Surrogate-model predictions

| Formula | Symmetry | System | Theory | Remark | Result |
|---|---|---|---|---|---|
| monoclinic HfO2 | - | Ti-on-Hf substitution and an interstitial Cu atom on neighbouring sites | ML-HSE06 | - | defect-pair binding energy for Ti_Hf(-2) + Cu_i(-1) → Ti_Hf–Cu_i(-3) -0.08 eV |
| wurtzite AlN | P63mc | Br on N's site next to Mn on Al's site | ML-estimated HSE06 | shallow levels aren't counted | transition level above valence band (+3/+2) 0.07 eV |
| Al2O3 | - | +2 state of C substituting O and migrating via a O vacancy, θ-phase | estimated r2SCAN | - | kinetic barrier to long-range diffusion 2.87 eV |
| bixbyite In2O3 | Ia-3 | nearest-neighbor pair of antimony on the indium site and cadmium substituting for indium | ML-HSE06 | - | binding energy (positive if they attract) (Cd_In(-1) + Sb_In(+2) → Cd_In–Sb_In(+1)) 0.92 eV |
| β-SiC | - | In on the Si sublattice paired with the V_C defect at nearest-neighbour distance | surrogate HSE06 | shallow levels aren't counted | distance of the +1/0 level below the conduction band 0.3 eV |
| ZnS | - | interstitially diffusing Br, q = -1, zinc-blende | ML-predicted HSE06 | - | migration barrier 0.6 eV |
| rock-salt MgO | - | Ge on Mg's site next to interstitial H | ML-predicted HSE06 | - | Fermi-level-dependent binding energy at the conduction band's bottom 0.27 eV |
| diamond (C) | - | one P atom in place of a host C atom in the first coordination shell of an interstitial H atom | surrogate HSE06 | - | energy released by the reaction P_C(+1) + H_i(0) → P_C–H_i(+1) -0.22 eV |
| zinc-blende GaSb | - | Ca atom occupying a Ga site next to a Ga_Sb substitution | surrogate HSE06 | - | reaction energy gain for Ca_Ga(-1) + Ga_Sb(0) + h⁺ → Ca_Ga–Ga_Sb(0) 0.52 eV |
| monoclinic ZrO2 | - | interstitial Re atom carrying total charge +5 | ML-estimated HSE06 | - | rate-limiting migration barrier 2.44 eV |
| silicon | - | one Ag atom in place of a host Si atom paired with an extra Ni atom between lattice sites at nearest-neighbour distance | ML-predicted HSE06 | - | pair binding energy (Ag_Si(+1) + Ni_i(0) → Ag_Si–Ni_i(+1)) 0.84 eV |
| zinc-blende CdTe | - | O on Te's site next to a vacancy of Cd | estimated HSE06 | - | charge-conserving binding energy for O_Te(0) + v_Cd(0) → O_Te–v_Cd(0) 0.43 eV |
| anatase TiO2 | - | B_Ti-Li_Ti pair | estimated HSE06 | shallow levels aren't counted | ε(-2/-4) above the valence band maximum 1.79 eV |
| wurtzite GaN | P63mc | S on the N sublattice adjacent to substitutional Ti on the Ga site | ML-estimated HSE06 | shallow levels aren't counted | ε(+2/+1) − E_V 2.01 eV |
| α-quartz SiO2 | - | F_i-Li_i pair | ML-HSE06 | - | binding energy (positive if they attract) (F_i(-1) + Li_i(+1) → F_i–Li_i(0)) 1.49 eV |
| crystalline InGaZnO4, with Ga and Zn ordered in rows | - | Mg substituting for Zn in the first coordination shell of one Ba atom in place of a host Zn atom | ML-HSE06 | - | E_B (neutral) 0.08 eV |